# Approximate values from a learned model (not first-principles results)

1. Al₂Ge₄PtAu in I222: ML-DFT-r2SCAN interband ε2 (3 eV) 18.5
2. Co₇Ni₂ in P3̄1m: ML-DFT-r2SCAN interband ε2 (3 eV) 14.9
3. Sr₂Ga₅Rh₃ in Ibam: ML-DFT-r2SCAN interband ε2 (3 eV) 9.4
4. LaMg₆N₆ in Immm: ML-DFT-r2SCAN interband ε2 (3 eV) 1.35
5. Sr₂MnAl₃Zn₄ in I4/mmm: ML-DFT-r2SCAN interband ε2 (3 eV) 13.1
6. Ca2Au3InSi4 in P-4m2: ML-DFT-r2SCAN interband ε2 (3 eV) 17.2
7. Y₆Te₂Se₃O in F4̄3m: ML-DFT-r2SCAN interband ε2 (3 eV) 3.61
8. Zr2BLa in P4/mmm: ML-DFT-r2SCAN interband ε2 (3 eV) 13.2